Machine-learning estimates, not calculations

formula & symmetry & system & method & result \\
\hline
monoclinic HfO2 & P21/c & Ca on Hf's site next to interstitial vanadium (V, which isn't a vacancy) & ML-HSE & binding energy (positive if they attract) (Fermi level at the conduction band's bottom) -0.23 eV \\
wurtzite gallium mononitride & P6$_{3}$mc & (Si$_{\mathrm{Ga}}$ + Cu$_{\mathrm{Ga}}$) complex & ML-estimated HSE & binding energy (positive if they attract) (between neutral defects) 3.13 eV \\